Values estimated by a neural network for known or invented materials

Pu4Tl3Cu4Br21 (space group P2/c) by ML-r2SCAN+rVV10 shifted to the HSE06 gap => optical absorption coefficient for vertical transitions at a wavelength of 589 nm 0.3 per μm
Li$_{3}$GaAt$_{4}$ (space group P-1, triclinic) by ML-r2SCAN shifted to the HSE06 gap + spin-orbit coupling => optical absorption coefficient for vertical transitions at a wavelength of 589 nm 0.3 per μm
YFeTeO$_{6}$ (space group P-31c, trigonal) by ML-r2SCAN+U shifted to the HSE06 gap => optical absorption coefficient for vertical transitions at a wavelength of 589 nm 0.0 per μm
La$_{2}$TiO$_{5}$ (space group P2$_{1}$/c, monoclinic) by ML-r2SCAN shifted to the HSE06 gap => optical absorption coefficient for vertical transitions at a wavelength of 589 nm 0.0 per μm
GdGaHgI$_{3}$F$_{3}$ (space group P2$_{1}$, monoclinic) by ML-r2SCAN+rVV10 shifted to the HSE06 gap => optical absorption coefficient for vertical transitions at a wavelength of 589 nm 0.0 per μm
Po$_{5}$I$_{6}$F$_{4}$ (space group P1, triclinic) by ML-r2SCAN shifted to the HSE06 gap + spin-orbit coupling => optical absorption coefficient for vertical transitions at a wavelength of 589 nm 23.6 per μm
Ge$_{25}$H$_{28}$N$_{2}$O$_{12}$S$_{2}$ (space group P1, triclinic) by ML-r2SCAN+rVV10 shifted to the HSE06 gap => optical absorption coefficient for vertical transitions at a wavelength of 589 nm 0.0 per μm
K$_{3}$MnSeO$_{4}$ (space group C2/c, monoclinic) by ML-r2SCAN shifted to the HSE06 gap => optical absorption coefficient for vertical transitions at a wavelength of 589 nm 0.0 per μm
Y2Sc2C3 (space group I213) by ML-r2SCAN+rVV10 shifted to the HSE06 gap => optical absorption coefficient for vertical transitions at a wavelength of 589 nm 26.0 per μm
SrAl$_{2}$Te$_{4}$ (space group I422, tetragonal) by ML-r2SCAN+rVV10 shifted to the HSE06 gap => optical absorption coefficient for vertical transitions at a wavelength of 589 nm 0.0 per μm
O$_{10}$H$_{8}$N$_{8}$ (space group P-1, triclinic) by ML-r2SCAN+rVV10 shifted to the HSE06 gap => optical absorption coefficient for vertical transitions at a wavelength of 589 nm 0.0 per μm
Cs4KLiRh2F12 (space group Cmmm) by ML-r2SCAN+U shifted to the HSE06 gap => optical absorption coefficient for vertical transitions at a wavelength of 589 nm 0.0 per μm
LaMg2InO6 (space group R3) by ML-r2SCAN shifted to the HSE06 gap => optical absorption coefficient for vertical transitions at a wavelength of 589 nm 0.0 per μm
LaY(BO$_{3}$)$_{2}$ (space group Pmn2$_{1}$, orthorhombic) by ML-r2SCAN shifted to the HSE06 gap => optical absorption coefficient for vertical transitions at a wavelength of 589 nm 0.0 per μm
Cl (space group Cmce) by ML-r2SCAN+rVV10 shifted to the HSE06 gap => optical absorption coefficient for vertical transitions at a wavelength of 589 nm 0.0 per μm
K$_{2}$GeI$_{2}$Cl$_{2}$ (space group I4/mmm, tetragonal) by ML-r2SCAN+rVV10 shifted to the HSE06 gap => optical absorption coefficient for vertical transitions at a wavelength of 589 nm 1.3 per μm
K$_{5}$TlF$_{6}$ (space group C2/m, monoclinic) by ML-r2SCAN shifted to the HSE06 gap + spin-orbit coupling => optical absorption coefficient for vertical transitions at a wavelength of 589 nm 0.0 per μm
Sc6EuOsI12 (space group P-1) by ML-r2SCAN+rVV10 shifted to the HSE06 gap => optical absorption coefficient for vertical transitions at a wavelength of 589 nm 6.2 per μm
LiInGeTe$_{4}$ (space group I-4, tetragonal) by ML-r2SCAN+rVV10 shifted to the HSE06 gap => optical absorption coefficient for vertical transitions at a wavelength of 589 nm 7.7 per μm
K$_{8}$Zn$_{21}$B$_{8}$Te$_{7}$ (space group C2/m, monoclinic) by ML-r2SCAN+rVV10 shifted to the HSE06 gap => optical absorption coefficient for vertical transitions at a wavelength of 589 nm 11.5 per μm
C$_{2}$H$_{6}$BrN$_{5}$O$_{4}$ (space group P-1, triclinic) by ML-r2SCAN+rVV10 shifted to the HSE06 gap => optical absorption coefficient for vertical transitions at a wavelength of 589 nm 0.0 per μm
W$_{3}$Se$_{4}$S$_{2}$ (space group P-6m2, hexagonal) by ML-r2SCAN+rVV10 shifted to the HSE06 gap => optical absorption coefficient for vertical transitions at a wavelength of 589 nm 6.4 per μm
C$_{14}$H$_{20}$N$_{2}$O$_{10}$ (space group P-1, triclinic) by ML-r2SCAN+rVV10 shifted to the HSE06 gap => optical absorption coefficient for vertical transitions at a wavelength of 589 nm 0.0 per μm
Mn$_{2}$Li$_{3}$O$_{5}$Br$_{3}$ (space group P-1, triclinic) by ML-r2SCAN+U+rVV10 shifted to the HSE06 gap => optical absorption coefficient for vertical transitions at a wavelength of 589 nm 0.1 per μm
MnPt(SO$_{4}$)$_{3}$ (space group R3c, rhombohedral) by ML-r2SCAN+U shifted to the HSE06 gap => optical absorption coefficient for vertical transitions at a wavelength of 589 nm 0.0 per μm
Nd6Ho3ScTe9S6 (space group C2/c) by ML-r2SCAN shifted to the HSE06 gap => optical absorption coefficient for vertical transitions at a wavelength of 589 nm 1.8 per μm
AgSeCN (space group C2/c) by ML-r2SCAN shifted to the HSE06 gap => optical absorption coefficient for vertical transitions at a wavelength of 589 nm 0.0 per μm
CuCoO(VO$_{4}$) (space group Pnnm, orthorhombic) by ML-r2SCAN shifted to the HSE06 gap => optical absorption coefficient for vertical transitions at a wavelength of 589 nm 0.0 per μm
CsVNb2S7 (space group C2) by ML-r2SCAN shifted to the HSE06 gap => optical absorption coefficient for vertical transitions at a wavelength of 589 nm 5.7 per μm
NiTi(PO$_{4}$)$_{2}$ (space group R3, rhombohedral) by ML-r2SCAN+U shifted to the HSE06 gap => optical absorption coefficient for vertical transitions at a wavelength of 589 nm 0.0 per μm
CH$_{3}$KO$_{4}$Se (space group P2$_{1}$/c, monoclinic) by ML-r2SCAN+rVV10 shifted to the HSE06 gap => optical absorption coefficient for vertical transitions at a wavelength of 589 nm 0.0 per μm
LaVSe$_{3}$ (space group Pnma, orthorhombic) by ML-r2SCAN shifted to the HSE06 gap => optical absorption coefficient for vertical transitions at a wavelength of 589 nm 19.9 per μm